Estimated by a model fitted to DFT

{"formula": "rock salt-structured NaCl (001)/Pd (111) interface", "xc": "ML-predicted r²SCAN+rVV10", "remark": "this method failed a lab check: a work of adhesion's change between two substrates", "reversible work per unit area to separate the interface into two free surfaces [J/m2]": 0.59}
{"formula": "InTe (100)/HfN (100) junction", "xc": "ML-predicted r²SCAN+rVV10", "work per unit area to separate the interface into two free surfaces [J/m2]": 1.69}